# Surrogate-model predictions for possibly hypothetical materials (not first-principles results)

crystalline HfScN2 deposited on a-HfO2
functional: ML-DFT (r2SCAN)
remark: a learned potential made the glass; this method failed a lab check
effective workfunction Φ_eff: 3.38 eV

O10 Sc2 Se3 in P21/c, No. 14, point defect N_O
functional: ML-r2SCAN with HSE06 band edges
remark: further charges may be stable
acceptor level (0/-) above E_v: 2.36 eV

MgNi4As3 in Imm2
functional: ML-r2SCAN+rVV10
plasma energy: 3.58 eV

Ca1 Pb4 Se5 in R-3m, No. 166, temperature: 300
functional: ML-r2SCAN+rVV10
isotopically pure average lattice thermal conductivity at 300 K (r2SCAN, BTE): 1.14 W/(m K)

SiS2 (silicon disulfide) in P63/mmc, No. 194, point defect Co_Si
functional: ML-r2SCAN+rVV10 with HSE06 band edges
remark: further charges may be stable
acceptor level (0/-) above E_v: 1.10 eV

FrNb3Sn5 in P6/mmm
functional: ML-DFT (r2SCAN)
estimated electronic band gap: 0.00 eV

CuTi19N20 in Imma, neutral N vacancy, N-rich
functional: ML-DFT (r2SCAN)
ΔE_f: 0.90 eV

AuCu/diamond(001) Schottky junction
functional: ML-DFT (r2SCAN)
γ_int: 4.56 J/m2

Ca1 F6 Sr2 in Immm, No. 71
functional: ML-hybrid DFT (HSE06)
estimated electronic band gap: 9.09 eV

Ga2 Ge1 Se6 in C2/c, No. 15
functional: ML-r2SCAN+rVV10
electron effective mass: 0.83 m₀

Ge1 Ir6 O15 Si2 in I212121, No. 24
functional: ML-DFT (r2SCAN)
bulk modulus B_0: 235 GPa

C1 Nb1 Ni1 in Pnma, No. 62, (210) slab
functional: ML-RPBE
adsorption energy of atomic nitrogen at the GGA-RPBE level: -0.78 eV